Estimates, from a fitted model

For each compound: ML-estimated energy gap [electron volts]; ML-estimated formation enthalpy [eV/at.]
K3Ga3Si7S20, 3.72, -1.04
Hg2Mo0.03W0.97O4, 2.71, -1.45
Ce0.05La0.95Zn3P3, 0.37, -0.75
SrTe0.95S0.05, 3.54, -1.99
cubic Cs2NaLaI6 (Fm-3m), 4.02, -1.73
La2I4.94Cl0.06, 1.28, -1.74
Cu0.9O16Rb1.54Ti7.1, 2.30, -3.03
SrSe4Pd2, 0.93, -0.81